Machine-learning estimates, not calculations

estimated HSE06 run on diamond-cubic Ge (Fd-3m), Cl on Ge's site next to Mg on Ge's site finished: E_bind (energy cost of separating the pair) for (Cl_Ge–Mg_Ge)^1+ formed from Cl_Ge^3+ + Mg_Ge^2- = 2.56 eV
ML-predicted HSE06 run on β-Ga2O3 (No. 12), complex of an O monovacancy and an interstitial F atom (remark: shallow levels aren't counted) finished: (1+/1−) level relative to the valence band maximum = 3.46 eV
surrogate r²SCAN run on Sc2O3 (No. 206), vacancy-mediated La diffusion on the Sc sublattice, bixbyite, q=-3 finished: migration barrier = 2.8 eV
estimated HSE06 run on alpha-Al2O3 (R-3c), Lu on Al's site next to interstitial Cl finished: E_bind (energy cost of separating the pair) for (Lu_Al–Cl_i)^0 formed from Lu_Al^0 + Cl_i^0 = 0.52 eV
surrogate HSE06 run on zinc-blende GaAs (F-43m), Se on As's site next to Ti on Ga's site finished: E_bind (energy cost of separating the pair) for (Se_As–Ti_Ga)^0 formed from Se_As^1+ + Ti_Ga^0 + e⁻ = 0.18 eV
ML-estimated r²SCAN run on GeO2 (No. 136), migration of the Nb interstitial, rutile, q=+2 finished: migration barrier = 1.74 eV
surrogate HSE06 run on diamond cubic Si (Fd-3m), Pd on Si's site next to interstitial Ni finished: E_bind (energy cost of separating the pair) for (Pd_Si–Ni_i)^1+ formed from Pd_Si^1+ + Ni_i^0 = 0.41 eV
surrogate r²SCAN run on ZnS (F-43m), Si migration by the interstitial mechanism, zinc-blende, charge +2 finished: migration barrier = 0.89 eV
ML-r²SCAN run on YOF (No. 166), migration of the Hf interstitial, rhombohedral, q=+4 finished: migration barrier = 2.43 eV
ML-r²SCAN run on GaSb (No. 216), migration of the Sn interstitial, zinc-blende, q=+2 finished: migration barrier = 1.18 eV
ML-predicted HSE06 run on HfO2 (Pca21), Ag on Hf's site next to Sn on Hf's site (remark: shallow levels aren't counted) finished: (2+/1+) level's depth below the conduction band minimum = 5.83 eV
ML-HSE06 run on cubic diamond (C), complex of a vacancy and an interstitial Na atom finished: E_bind (energy cost of separating the pair) for (V_C–Na_i)^1- formed from V_C^2- + Na_i^1+ = 6.62 eV
ML-predicted HSE06 run on alpha-quartz SiO2, complex of a Re-for-Si substitution and a Sb-for-Si substitution finished: E_bind (energy cost of separating the pair) for neutral defects = 1.54 eV
ML-estimated r²SCAN run on CdTe (No. 216), vacancy-mediated W diffusion on the Cd sublattice, zinc-blende, q=-2 finished: migration barrier = 1.55 eV
ML-predicted HSE06 run on ZrO2 (No. 137), migration of the Mn interstitial, tetragonal, q=0 finished: migration barrier = 1.54 eV
ML-HSE06 run on zinc-blende SiGe (No. 216), complex of a C-for-Si substitution and an interstitial Fe atom, ordered alloy (remark: shallow levels aren't counted) finished: (1+/0) level relative to the valence band maximum = 0.59 eV
ML-estimated HSE06 run on HfSiO4 (I41/amd), B on Si's site next to Fe on Hf's site (remark: shallow levels aren't counted) finished: (2+/1+) level relative to the valence band maximum = 0.17 eV
estimated HSE06 run on rock-salt MgO, complex of a Be-for-Mg substitution and a Li-for-Mg substitution (remark: shallow levels aren't counted) finished: (1+/0) level relative to the valence band maximum = 0.15 eV
ML-HSE06 run on wurtzite AlN (No. 186), complex of a C-for-Al substitution and an interstitial Be atom finished: E_bind (energy cost of separating the pair) for (C_Al–Be_i)^1- formed from C_Al^1- + Be_i^0 = 3.8 eV
estimated HSE06 run on wurtzite GaN, complex of a Ba-for-Ga substitution and an interstitial O atom finished: E_bind (energy cost of separating the pair) for neutral defects = 0.96 eV
ML-r²SCAN run on BeO (No. 186), migration of the As interstitial, wurtzite, q=+3 finished: migration barrier = 2.08 eV
ML-predicted HSE06 run on beta-Si3N4, complex of a Fe-for-Si substitution and Si on the N site finished: E_bind (energy cost of separating the pair) for neutral defects = 4.54 eV
estimated HSE06 run on h-BN (P63/mmc), W on B's site next to a vacancy of B finished: E_bind (energy cost of separating the pair) for (W_B–V_B)^2- formed from W_B^0 + V_B^2- = 3.68 eV
ML-HSE06 run on ZrSiO4 (No. 141), migration of the Ca interstitial, zircon-type, q=+2 finished: migration barrier = 0.25 eV
estimated HSE06 run on CuAu-I ordered InGaAs2 (P-4m2), Al on Ga's site next to Nb on Ga's site, an ordered alloy finished: E_bind (energy cost of separating the pair) for neutral defects = 0.02 eV
ML-predicted HSE06 run on InGaZnO4 (No. 10), complex of an I-for-O substitution and Zn on the Ga site, ordered alloy (remark: shallow levels aren't counted) finished: (2+/1+) level relative to the valence band maximum = 0.75 eV
ML-predicted r²SCAN run on SnO2 (P42/mnm), Ge migration by the interstitial mechanism, rutile, charge +4 finished: migration barrier = 0.44 eV
ML-predicted HSE06 run on cubic Y2O3 (Ia-3), Ca on Y's site next to Zn on Y's site (remark: shallow levels aren't counted) finished: (1−/2−) level relative to the valence band maximum = 1.42 eV
ML-predicted r²SCAN run on TiC (Fm-3m), In migration by the vacancy mechanism, rock-salt, on C's site, paired with a vacancy of C finished: migration barrier = 5.18 eV
ML-HSE06 run on 4H-SiC, complex of an interstitial Ni atom and interstitial Si (remark: shallow levels aren't counted) finished: (0/1−) level's depth below the conduction band minimum = 0.26 eV
ML-HSE06 run on hexagonal La2O3 (P-3m1), Ta on La's site next to interstitial H (remark: shallow levels aren't counted) finished: acceptor ionization energy (0/1−) = 4.71 eV
ML-HSE06 run on HfZrO4 (Pc), C on Hf's site next to Ca on Hf's site, an ordered alloy (remark: shallow levels aren't counted) finished: (4−/6−) level relative to the valence band maximum = 5.27 eV